A machine-learned model estimated all of the following values to approximate the stated functional; they are not calculations or measurements. Some random noise has been added.

For a system consisting of the Hf interstitial at the plane of contact between amorphous ScTaO4 and Si(001) (remark: an idealized interface; a learned potential made the glass), the surrogate r2SCAN segregation energy is -2.8 eV.
The surrogate HSE06 prediction for the association energy (energy released on pairing, with all species neutral) of BAs containing W at an interstitial site and substitutional Br on the As site as nearest neighbours is about 1.6 eV.
Within the surrogate r2SCAN approximation, the interfacial segregation energy (energy at the preferred interface site, taking the semiconductor interior as zero) for one Nb atom in an interstitial position at the junction of CaGe2 (CaSi2 type) and Si(111) (remark: an idealized interface) takes the value about -0.6 eV.
Modelling Ta(110) bonded to BeO(11-20) (wurtzite structure) with P at an areal density of 9.0 nm^-2 in between (remark: not checked against measurements) with surrogate r2SCAN, one finds that the film-substrate work of separation (including relaxation, with the impurity remaining on the surface where it is more stable) is 0.1 J/m2.
System: GaAs (F-43m) with an extra Zr atom between lattice sites sitting right next to N occupying one As site; functional: surrogate HSE06; neutral-pair binding energy: 1.4 eV.
If you need the association energy (energy released on pairing, with all species neutral) for the nearest-neighbour pair of the W_i defect and Cd on a host lattice site in silicon, surrogate HSE06 gives 1.8 eV.
The table lists the surrogate HSE06 pair stabilization energy (energy saved by combining two neutral defects into a neutral complex) for the first-neighbour pair formed by a single Sc interstitial and the F_Si substitutional defect in SiGe (F-43m) as 2.9 eV.
Surrogate HSE06 defect-pair binding energy for an extra O atom between lattice sites next to one Bi atom in place of a host Si atom in Si (remark: all defects neutral): 0.5 eV.
According to surrogate r2SCAN+rVV10, the work of separation (relaxed, with the impurity staying on whichever surface gives the lower energy) for C-ended W2C(110) (ζ-Fe2N structure) coated with Ru(0001), with 6.7e14 atoms/cm² of Cl at the boundary (remark: this method has passed no lab check, and failed one on pairs that react) equals about 0.8 J/m2.
For an overlayer of Ba(110) on rock salt-type VC(110) with 8.3e14 F atoms per square centimetre at the buried interface (remark: not checked against measurements), surrogate r2SCAN gives the separation energy per unit area (after relaxation, impurity kept on the side that minimizes the energy) as about 1.5 J/m².
Question: For the nearest-neighbour configuration of one As atom in place of a host Ge atom and Pd on the Si sublattice in SiGe, what is the neutral binding energy (referenced to the two isolated neutral defects, positive if pairing is favoured) in surrogate HSE06? Answer: 2.0 eV.
Note that the surrogate HSE06 defect-defect binding energy for the Li-on-Y substitution as a nearest neighbour of W occupying one Y site in Y2O3 (remark: all defects neutral) is about 2.9 eV.
The surrogate HSE06 value of the pair binding energy for the first-neighbour pair formed by the Sr_Mo substitutional defect and a single Ni adatom in monolayer MoSe2 (remark: all defects neutral) is 1.8 eV.
When an empty Si lattice site immediately neighbouring the Re_Hf substitutional defect in hafnon, HfSiO4 is treated with surrogate HSE06, the defect binding energy (pair and separate parts all uncharged, positive means bound) is 3.5 eV.
Q: What is the surrogate HSE06 binding energy for H at a site normally held by Ge in the first coordination shell of the Ca-on-Ge substitution in Ge (Fd-3m) (remark: all defects neutral)? A: about 2.8 eV.
